Estimates, from a fitted model

For each compound: ML-estimated characteristic Debye temperature [kelvins]; ML-estimated formation enthalpy [eV/atom]; ML-estimated compression modulus [GPa]
Bi2Nd = 160 -0.79 57
Bi3Sn7 = 150 -0.05 43.9
Er2Re3Si5 = 340 -0.63 182
PdRu = 410 0.07 239
Mn9CuSn6Te18S2 = 170 -0.40 32.6
F12Ti2Yb3 = 330 -3.9 65
Ni2Si2Ta = 400 -0.56 200
H6NbY2 = 450 -0.60 92
Fm-3m Pt23B6 = 220 -0.14 258
Al3Ge2Li3Si5 = 440 -0.15 65
Cd0.1Ba0.9O = 280 -2.7 77
Li0.94In1.06 = 240 -0.28 38.8
B8CoLu2 = 680 -0.63 193
Sr2Si0.03Ge2.97As2O2 = 260 -1.3 48.9
BiPtSc = 230 -1.0 120
LaSiB2Rh2 = 380 -0.75 172